Estimates, from a fitted model

Columns: ML-estimated lattice constant a [Å]; ML-estimated shear modulus [GPa]
PbS0.24Se0.76 [Fm-3m]: 6.16 27
YTe2 [P4/nmm]: 4.32 29
AgNbV [Im-3m]: 3.29 57
YB1.6P0.4C2 [P4/mbm]: 6.29 90
LuAuNb4 [F-43m]: 7.3 54
Mg2KReO6 [Fm-3m]: 6.8 41
Y2H6Se3O12 [R3c]: 8.7 21
BaP0.1V1.9Zn3H2O10 [R-3m]: 6.17 36